# A fitted model's guesses for possibly hypothetical materials (not calculations)

| Compound | Functional | Remark | Work of separation [J m-2] |
|---|---|---|---|
| LaYO₃ (110) on ZnTe (110) | ML-r2SCAN+rVV10 | this method failed a lab check | 0.9 |
| δ-NbN (100) on Ta₃N₅ (001) | ML-r2SCAN+rVV10 | this method failed a lab check | 2.2 |
| Fm-3m Pd(100) on Cmcm YGe(010) | ML-r2SCAN+rVV10 | this method failed a lab check | 3.9 |
| SiO₂ (001) (P4₃2₁2) on Pd₄Se (100) | ML-r2SCAN+rVV10 | this method failed a lab check | 1.8 |
| ZrS₂ (0001) on ScAl₃ (111) | ML-r2SCAN+rVV10 | this method failed a lab check | 0.9 |
| Pm-3m Ni3Ge(110) on Fm-3m KF(100) | ML-r2SCAN+rVV10 | this method failed a lab check | 0.7 |
| SrCN₂ (011̄2) on ScAl₃N₄ (010) [wurtzite (11-20)] | ML-r2SCAN+rVV10 | this method failed a lab check | 1.0 |
| I4/mcm TiSb2(110) on P212121 BaSiO3(001) | ML-r2SCAN+rVV10 | this method failed a lab check | 0.7 |
| P-4m2 AlInAs2(112) [zincblende (110)] on Fm-3m MgO(100) | ML-r2SCAN+rVV10 | this method failed a lab check | 0.4 |
| KNdTe₂ (101̄4) on SrO (100) | ML-r2SCAN+rVV10 | this method failed a lab check | 0.6 |
| ZrNi₃ (101̄0) on Na₃AgO₂ (001) | ML-r2SCAN+rVV10 | this method failed a lab check | 2.0 |
| Ca₃BiN (110) on CsLaSe₂ (101̄4) (R3̄m), coincidence cell 2 | ML-r2SCAN+rVV10 | this method failed a lab check | 0.6 |
| Ta₂B (101) on PbSe (111) | ML-r2SCAN+rVV10 | this method failed a lab check | 2.4 |
| Sc₂Te₃ (001) on SnO₂ (100), coincidence cell 2 | ML-r2SCAN+rVV10 | this method failed a lab check | 0.9 |
| NbIr₃ (111) on AlGaN₂ (010) [wurtzite (10-10)] | ML-r2SCAN+rVV10 | this method failed a lab check | 3.1 |
| Pnma SrHfO3(010) on R-3m NaTmS2(10-14) | ML-r2SCAN+rVV10 | this method failed a lab check | 2.0 |